A fitted model's guesses for known or invented materials (not calculations):

When Na2SbPSe2O2 (Cm) is calculated with ML-hybrid DFT (HSE06), the predicted band gap is 2.2 eV.
We ran ML-hybrid DFT (HSE06) on Bi<sub>3</sub>W<sub>2</sub>SbO<sub>12</sub> (P1) and found that its predicted band gap is 3.0 eV.
When Na<sub>14</sub>Gd<sub>9</sub>Tl<sub>7</sub>Bi<sub>4</sub>O<sub>37</sub> (Fmmm) is calculated with ML-hybrid DFT (HSE06), the predicted band gap is 1.7 eV.
When NaReSiO<sub>6</sub> (P2<sub>1</sub>) is calculated with ML-hybrid DFT (HSE06), the predicted band gap is 4.6 eV.
We ran ML-hybrid DFT (HSE06) on LiZnInSe<sub>3</sub> (Cm) and found that its predicted band gap is 2.2 eV.
When Li<sub>5</sub>Dy<sub>3</sub>SnTeO<sub>12</sub> (P1) is calculated with ML-hybrid DFT (HSE06) (remark: 4f levels left out), the predicted band gap is 5.1 eV.
We ran ML-hybrid DFT (HSE06) on Sn<sub>2</sub>ZnZr<sub>2</sub>S<sub>6</sub> (C2/m) and found that its predicted band gap is 0.6 eV.
We ran ML-hybrid DFT (HSE06) on Cu<sub>3</sub>SnS<sub>4</sub> (P3m1) and found that its predicted band gap is 0.0 eV.
We ran ML-hybrid DFT (HSE06) on Li<sub>8</sub>Br<sub>3</sub>ClF<sub>4</sub> (C2) and found that its predicted band gap is 6.8 eV.
We ran ML-hybrid DFT (HSE06) on AlGa<sub>3</sub>Sn<sub>8</sub>Bi<sub>3</sub>Sb (Pmn2<sub>1</sub>) and found that its predicted band gap is 0.1 eV.
We ran ML-hybrid DFT (HSE06) on Mg<sub>5</sub>VGaN<sub>6</sub> (Pmn2<sub>1</sub>) and found that its predicted band gap is 3.5 eV.
When K4CoP2S8 (P-1) is calculated with ML-hybrid DFT (HSE06), the predicted band gap is 3.1 eV.
We ran ML-hybrid DFT (HSE06) on NaSbBr<sub>4</sub> (C2/c) and found that its predicted band gap is 3.4 eV.
When PdAuSi<sub>3</sub>As<sub>4</sub> (P2/m) is calculated with ML-hybrid DFT (HSE06), the predicted band gap is 0.0 eV.
We ran ML-hybrid DFT (HSE06) on CsNdW<sub>2</sub>O<sub>8</sub> (C2/c) (remark: 4f levels left out) and found that its predicted band gap is 5.2 eV.
When Na2(ClO3)4·5H2O (C2/c) is calculated with ML-hybrid DFT (HSE06), the predicted band gap is 7.4 eV.
We ran ML-DD-r²SCANH with spin-orbit coupling on PbSi<sub>2</sub>O<sub>5</sub> (C222<sub>1</sub>) and found that its predicted band gap is 6.4 eV.
When BaNbVO<sub>6</sub> (P3) is calculated with ML-hybrid DFT (HSE06), the predicted band gap is 4.3 eV.
When (BrO<sub>2</sub>)<sub>2</sub>Hf<sub>4</sub>(BrO<sub>3</sub>)(PO<sub>4</sub>)<sub>2</sub>(OH)F<sub>10</sub> (P-1) is calculated with ML-GW (G0W0 from HSE06), the predicted band gap is 7.3 eV.
When KLiPuI<sub>6</sub> (P-31c) is calculated with ML-hybrid DFT (HSE06), the predicted band gap is 1.4 eV.
When C<sub>7</sub>H<sub>13</sub>InO<sub>2</sub> (P-1) is calculated with ML-hybrid DFT (HSE06), the predicted band gap is 4.9 eV.
We ran ML-hybrid DFT (HSE06) on SrCaPI (R3m) and found that its predicted band gap is 2.4 eV.
When BaNb<sub>2</sub>F<sub>12</sub> (P1) is calculated with ML-hybrid DFT (HSE06), the predicted band gap is 7.3 eV.
We ran ML-hybrid DFT (HSE06) on CaLa<sub>6</sub>H<sub>2</sub>N<sub>2</sub>O<sub>9</sub> (P-1) and found that its predicted band gap is 3.6 eV.